Machine-learning estimates for possibly hypothetical materials (not first-principles results).

Q: What does ML-r2SCAN meta-GGA give for langbeinite-type Cs₂Ca₂Be₃F₁₂ (temp. 300 K)?
A: The cutoff frequency for 50% of the phonon heat transport is 31.3 cm⁻¹.

Q: What does ML-r2SCAN meta-GGA give for BaCaBi₂O₅ (P1̄, triclinic) (temp. 300 K)?
A: The cutoff frequency for 50% of the phonon heat transport is 33.7 cm⁻¹.